ML-r2SCAN+U+rVV10 predicts that trigonal RbAgFe2Cl8 (P-3) has an average electron effective mass of 24 mₑ.

ML-r2SCAN meta-GGA gives KGd(CO3)2 (R-3) an average electron effective mass of 6 mₑ.

ML-r2SCAN+U gives triclinic Sb5(HCO4)2(CO4)2·10H2O (P-1) an average electron effective mass of 5 mₑ.

ML-r2SCAN+rVV10 gives orthorhombic Cs2Rb2ZnGeBr8 (Pnma) an average electron effective mass of 0.9 mₑ.

ML-r2SCAN+rVV10 predicts that tetragonal ordered Mg0.2Hg0.4Cd0.4O (I-4m2) has an average electron effective mass of 0.19 mₑ.

ML-r2SCAN+rVV10 gives NaLi2AcBi2 (P-3m1) an average electron effective mass of 0.4 mₑ.

ML-r2SCAN+U+rVV10 predicts that tetragonal Cs2PdI2F4 (I4/mmm) has an average electron effective mass of 0.5 mₑ.

ML-r2SCAN+rVV10 gives rhombohedral Li3TeSe3Cl (R3m) an average electron effective mass of 0.5 mₑ.